Calculated results with some random noise added

At the approximate HSE06 level, a complex of carbon replacing an oxygen atom and a silicon atom occupying a hafnium site in monoclinic HfO2 (P21/c) shows a binding energy for C_O(-2) + Si_Hf(0) → C_O–Si_Hf(-2) of 1.6 eV.